A machine-learned model estimated all of the following values to approximate the stated functional; they are not calculations or measurements. Some random noise has been added.

The entry for the (W_{i}–Ca_{Ga}) defect complex in CuAu-I ordered InGaAs2 (ordered alloy phase) records the ML-predicted DFT-HSE06 pair binding energy for neutral pair from neutral constituents (isolated defects minus complex) as 1.29 eV.
The short answer is that the ML-predicted DFT-r2SCAN work of adhesion (energy per area to part the interface into relaxed surfaces, leaving the impurity where the energy is lower) for W (110) on polar orthorhombic hafnia-structured HfO2 (110) with 9.6 Ti atoms per square nanometre between them (remark: not checked against measurements) is 2.2 J m-2.
The ML-predicted DFT-r2SCAN prediction for the interfacial segregation energy (energy at the preferred interface site, taking the semiconductor interior as zero) of Ga occupying one Ge site at the NiGe (MnP type)/Ge (111) interface (remark: an idealized interface) is -0.53 eV.
Within the ML-predicted DFT-r2SCAN approximation, the segregation energy for an interface between Hf5Si3 and Ge (111) containing Ru at an interstitial site (remark: an idealized interface) takes the value -2.8 eV.
Using ML-predicted DFT-HSE06, we find that the binding energy of the complex for neutral defects (positive = bound) for a Bi substitutional on Ga paired with a Pd substitutional on Ga in CuAu-I ordered In<sub>0.5</sub>Ga<sub>0.5</sub>As (ordered alloy phase) is 0.8 eV.
The short answer is that the ML-predicted DFT-HSE06 defect binding energy (pair and separate parts all uncharged, positive means bound) for the Zr adatom next to substitutional Zr on the Mo site in 1L MoS2 is 1.8 eV.
The relaxed separation work (lower of the values for leaving the impurity on the film or on the substrate) obtained with ML-predicted DFT-r2SCAN for a film of Bi (0001) on tungsten carbide-structured TaN (10-10) with a sheet density of 6.9e14 H atoms per cm² at the interface (remark: not checked against measurements) is 0.05 J m-2.
Turning to the Na (110)/rock salt-structured TaN (001) boundary decorated with 2/3 ML of P (remark: not checked against measurements), the ML-predicted DFT-r2SCAN impurity-modified work of separation amounts to about 0.58 J m-2.
The ML-predicted r2SCAN+rVV10 relaxed film-substrate work of separation for the Pt (111)/rutile-structured GeO2 (110) boundary decorated with B at 12.6 atoms per nm² (remark: this method failed a lab check: a work of adhesion's change between two substrates) is 1.70 J m-2.
The relaxed separation work (lower of the values for leaving the impurity on the film or on the substrate) for the In (101)-on-LiNbO3 (11-20) interface carrying Cl at a dose of 1.3e15 cm^-2 (remark: this method failed a lab check: a work of adhesion's change between two substrates), according to ML-predicted r2SCAN+rVV10, is 0.21 J m-2.
Modelling Ir (001) deposited over an amount of B equivalent to 0.95 ML on VN (110) (remark: not checked against measurements) with ML-predicted DFT-r2SCAN, one finds that the relaxed separation work is about 2.91 J m-2.
ML-predicted r2SCAN+rVV10 puts the work of separation after relaxation for an overlayer of Cu (111) on Ti2N (111) with Cl at an areal density of 12.5 nm^-2 at the buried interface (remark: this method has passed no lab check, and failed one on pairs that react) at 1.7 J m-2.
Our ML-predicted DFT-HSE06 estimate of the interstitial trapping energy (energy before capture minus energy after, neutral charge states throughout) for the Zn interstitial trapped by a vacancy decorated with one S on adjacent substitutional sites in elemental silicon-I is 4.6 eV.
ML-predicted DFT-r2SCAN puts the segregation energy (best interface site versus semiconductor bulk, negative values favour pile-up) for interstitial Li placed at the ZrGe-on-SiGe (100) interface (remark: an idealized interface) at -0.9 eV.
